* Si₀.₇Lu₀.₃O₁.₁₃N₀.₄₈ on top of GaN: ML-r²SCAN with hybrid band edges (remark: a learned potential made the glass; this method failed a lab check) electron barrier 2.70 eV
* amorphous La0.8Ba0.2O1.4 on 4H-SiC: ML-r²SCAN with hybrid band edges (remark: a learned potential made the glass; this method failed a lab check) electron barrier -0.12 eV
* La₂O₃ on top of Si: ML-r²SCAN with hybrid band edges (remark: a learned potential made the glass; this method failed a lab check) electron barrier 1.75 eV
* Ga₀.₆Zr₀.₄O₁.₄₆N₀.₁₆ on top of InAs: ML-r²SCAN with hybrid band edges (remark: a learned potential made the glass; this method failed a lab check) electron barrier 2.35 eV
* Hf₀.₁Sc₀.₉O₂ on top of 4H-SiC: ML-r²SCAN with hybrid band edges (remark: a learned potential made the glass; this method failed a lab check) electron barrier 0.70 eV
* Ti₀.₆La₀.₄O₁.₁N₀.₄₇ on top of GaN: ML-r²SCAN with hybrid band edges (remark: a learned potential made the glass; this method failed a lab check) electron barrier 0.74 eV
* Pr₀.₈Hf₀.₂O₁.₆ on top of SiGe: ML-r²SCAN with hybrid band edges (remark: a learned potential made the glass; this method failed a lab check; 4f levels left out) electron barrier 2.14 eV
* amorphous Sr0.6Si0.4O1.4 on Si: ML-r²SCAN with hybrid band edges (remark: a learned potential made the glass; this method failed a lab check) electron barrier 1.83 eV
* MgO on top of Si₃Ge: ML-r²SCAN with hybrid band edges (remark: a learned potential made the glass; this method failed a lab check) electron barrier 1.63 eV
* amorphous Nd0.6B0.4O1.09N0.27 on GaN: ML-r²SCAN with hybrid band edges (remark: a learned potential made the glass; this method failed a lab check; 4f levels left out) electron barrier 1.85 eV
* amorphous Zr0.7Ti0.3O2 on monolayer MoSe2: ML-r²SCAN with hybrid band edges (remark: a learned potential made the glass; this method failed a lab check) electron barrier 0.91 eV
* Si₀.₂Zr₀.₈O₂ on top of single-layer MoS₂: ML-r²SCAN with hybrid band edges (remark: a learned potential made the glass; this method failed a lab check) electron barrier 1.95 eV
* Ta₀.₉Ga₀.₁O₂.₄ on top of single-layer WS₂: ML-r²SCAN with hybrid band edges (remark: a learned potential made the glass; this method failed a lab check) electron barrier 0.69 eV
* AlNdO₃ on top of 4H-SiC: ML-r²SCAN with hybrid band edges (remark: a learned potential made the glass; this method failed a lab check; 4f levels left out) electron barrier 0.71 eV
* amorphous Hf1O1.22N0.52 on Ge: ML-r²SCAN with hybrid band edges (remark: a learned potential made the glass; this method failed a lab check) electron barrier 1.96 eV
* Nb₀.₇Ho₀.₃O₂.₂ on top of GaN: ML-r²SCAN with hybrid band edges (remark: a learned potential made the glass; this method failed a lab check; 4f levels left out) electron barrier 0.98 eV
* Si₀.₆La₀.₄O₁.₈ on top of SiGe: ML-r²SCAN with hybrid band edges (remark: a learned potential made the glass; this method failed a lab check) electron barrier 3.01 eV
* P₂Zr₂O₉ on top of 4H-SiC: ML-r²SCAN with hybrid band edges (remark: a learned potential made the glass; this method failed a lab check) electron barrier 2.02 eV
* La₀.₆Lu₀.₄O₁.₅ on top of GaN: ML-r²SCAN with hybrid band edges (remark: a learned potential made the glass; this method failed a lab check) electron barrier 1.61 eV
* Sc₂Ti₂O₇ on top of Si₃Ge: ML-r²SCAN with hybrid band edges (remark: a learned potential made the glass; this method failed a lab check) electron barrier 0.76 eV
* Al₀.₅Zr₀.₅O₁.₅N₀.₁₇ on top of InAs: ML-r²SCAN with hybrid band edges (remark: a learned potential made the glass; this method failed a lab check) electron barrier 3.03 eV
* amorphous La0.5Dy0.5O1.29N0.14 on GaN: ML-r²SCAN with hybrid band edges (remark: a learned potential made the glass; this method failed a lab check; 4f levels left out) electron barrier 1.28 eV
* Al₀.₈Ta₀.₂O₁.₀₃N₀.₄₄ on top of 4H-SiC: ML-r²SCAN with hybrid band edges (remark: a learned potential made the glass; this method failed a lab check) electron barrier 0.41 eV
* Zn₀.₇Ta₀.₃O₁.₄₅ on top of 4H-SiC: ML-r²SCAN with hybrid band edges (remark: a learned potential made the glass; this method failed a lab check) electron barrier -0.42 eV